Source of all values: a machine-learned model estimating the named method's output, not calculations or measurements. Some random noise has been added.

Within the surrogate HSE06 approximation, the neutral-pair binding energy for InGaZnO4 (P2/m) with one Hf atom in an interstitial position sitting right next to a single S atom replacing O takes the value about 0.09 eV.
The surrogate r2SCAN+rVV10 data give the relaxed separation energy per unit area for Mo(110)/BaO-ended cubic perovskite-type BaTiO3(001) with 9.5e14 atoms/cm² of H between film and substrate (remark: this method failed a lab check: a work of adhesion's change between two substrates) as 0.8 J/m2.
With the surrogate HSE06 functional, the binding energy (drop in energy from two distant neutral defects to one neutral pair) for the nearest-neighbour configuration of Cd on the Ge sublattice and an interstitial B atom in Ge (Fd-3m) works out to 1.5 eV.
Q: What is the surrogate r2SCAN+rVV10 relaxed separation work (lower of the values for leaving the impurity on the film or on the substrate) for the Al(001)-on-MgB2(10-11) (aluminium diboride structure) interface carrying 5.9e14 B atoms per square centimetre (remark: this method has passed no lab check, and failed one on pairs that react)? A: 2.3 J/m2.
The relaxed separation work for Ni(111) on Si3N4(0001) (β-silicon nitride structure) with 1.2e15 atoms/cm² of O trapped beneath the film (remark: not checked against measurements), according to surrogate r2SCAN, is 1.27 J/m².
Applied to Al at a site normally held by Ce immediately neighbouring Bi substituting for O in CeO2, surrogate HSE06 gives the defect-pair binding energy (all species neutral, positive for attraction) as 3.32 eV.
The surrogate r2SCAN+rVV10 value of the relaxed work of separation for Al-ended 211 MAX-type V2AlC(0001) coated with TiAl(101), with O at 10.9 atoms per nm² at the boundary (remark: this method has passed no lab check, and failed one on pairs that react) is 1.12 J/m2.
Estimated segregation energy per atom (most stable interface position minus a position inside the semiconductor) for one Sb atom in place of a host Si atom where YIn3 meets Si(001) (remark: an idealized interface) (surrogate r2SCAN): -1.77 eV.
For Nb at an interstitial site in the first coordination shell of Sb substituting for Ge in germanium, the surrogate HSE06 pairing energy (isolated neutral defects minus neutral pair, positive if bound) is 0.3 eV.
In the surrogate r2SCAN description of the Cr(110)/CrB-type NbB(111) interface after the addition of S at a coverage of 0.30 ML (remark: not checked against measurements), the relaxed film-substrate work of separation is 2.24 J/m2.
If surrogate r2SCAN is used for Ti3Rh5 on Si(111) with the Cu_i defect at the interface (remark: an idealized interface), the resulting solute segregation energy (energy with the dopant at its preferred interface site less that with it in the semiconductor) is about -1.54 eV.
